Task: estimate the ML-HSE06 + spin-orbit coupling result for AlAs/In0.8125Ga0.1875P on GaAs(110) (remark: this method failed a lab check).
Answer: electron barrier from the first layer into the second -0.15 eV

Q: What does ML-HSE06 + spin-orbit coupling give for the interface of In0.8125Ga0.1875As0.1875P0.8125 with GaSb (substrate: InP(001)) (remark: this method failed a lab check)?
A: The electron barrier from the first layer into the second is 0.60 eV.

Task: estimate the ML-HSE06 + spin-orbit coupling result for the interface of Ga0.6875Al0.3125N with Al0.6875In0.3125N (substrate: GaN(10−10)) (remark: this method failed a lab check).
Answer: electron barrier from the first layer into the second -0.50 eV

Task: estimate the ML-HSE06 + spin-orbit coupling result for the interface of Ge0.1875Si0.8125 with Sn0.125Ge0.875 (substrate: Si0.3125Ge0.6875(001)) (remark: this method failed a lab check).
Answer: electron barrier from the first layer into the second 0.48 eV